# Learned estimates of DFT results for possibly hypothetical materials

Ca3RhGa3 [C2/m], neutral gallium vacancy, Ga-rich limit by ML-r2SCAN meta-GGA => formation energy 1.45 eV
KLiBa2Sn4Te [P-42m], neutral Te vacancy, Te-rich by ML-r2SCAN+rVV10 => formation energy 3.83 eV
Lu3Zr2Al6B12Ir15 [P4/mbm], neutral lutetium vacancy, Lu-rich limit by ML-r2SCAN meta-GGA => formation energy 3.57 eV
NaCd2GaS4 [Pmn2_1], neutral sodium vacancy, Na-rich limit by ML-r2SCAN meta-GGA => formation energy 3.63 eV
Mg5Zn3O8 [P-3m1], neutral oxygen vacancy, O-rich limit by ML-r2SCAN+rVV10 => formation energy 5.58 eV
FeTeS [P2_1/c], neutral tellurium vacancy, Te-rich limit by ML-r2SCAN+rVV10 => formation energy 1.86 eV
Gd6Sn3Se14 [P3], neutral selenium vacancy, Se-rich limit by ML-r2SCAN+rVV10 => formation energy 1.51 eV
Zn7Be8RuS16 [P1], neutral ruthenium vacancy, Ru-rich limit by ML-r2SCAN+rVV10 => formation energy 0.38 eV
LaDyO2 [R-3m], neutral oxygen vacancy, O-rich limit by ML-r2SCAN meta-GGA => formation energy 6.91 eV
RbVO2(SeO4)·3H2O [P2_1], neutral oxygen vacancy, O-rich limit by ML-r2SCAN+U => formation energy 1.01 eV
ZrNbAl4 [F-43m], neutral Al vacancy, Al-rich by ML-r2SCAN meta-GGA => formation energy 1.50 eV
TiCrAs2 [Pmmn], neutral arsenic vacancy, As-rich limit by ML-r2SCAN meta-GGA => formation energy 2.69 eV
BaTe2Al9 [P6/mmm], neutral Al vacancy, Al-rich by ML-r2SCAN meta-GGA => formation energy 0.01 eV
C13H17N3O (aminopyrine) [Cc], neutral oxygen vacancy, O-rich limit by ML-r2SCAN meta-GGA => formation energy 3.10 eV
Na3LiSe2 [P-4m2], neutral selenium vacancy, Se-rich limit by ML-r2SCAN+rVV10 => formation energy 4.67 eV
La6Zn5Mo3O22 [Cmce], neutral oxygen vacancy, O-rich limit by ML-r2SCAN+U => formation energy 4.19 eV
AgCu4ZnO8 [Cm], neutral zinc vacancy, Zn-rich limit by ML-r2SCAN meta-GGA => formation energy 5.23 eV
Au2ZnGa2 [P-3m1], neutral gold vacancy, Au-rich limit by ML-r2SCAN meta-GGA => formation energy 0.69 eV
Y6Rh5Pd [Cmmm], neutral rhodium vacancy, Rh-rich limit by ML-r2SCAN meta-GGA => formation energy 1.44 eV
NiPdPtCu [I-4m2], neutral Pt vacancy, Pt-rich by ML-r2SCAN meta-GGA => formation energy 1.86 eV
SeNiAl4 [Pmma], neutral nickel vacancy, Ni-rich limit by ML-r2SCAN meta-GGA => formation energy 2.22 eV
ZrPd2 [Pnma], neutral palladium vacancy, Pd-rich limit by ML-r2SCAN meta-GGA => formation energy 1.99 eV
FeMo3S4 [P-1], neutral iron vacancy, Fe-rich limit by ML-r2SCAN meta-GGA => formation energy 0.14 eV
Mn2CoSi3 [P2_1], neutral cobalt vacancy, Co-rich limit by ML-r2SCAN meta-GGA => formation energy 1.63 eV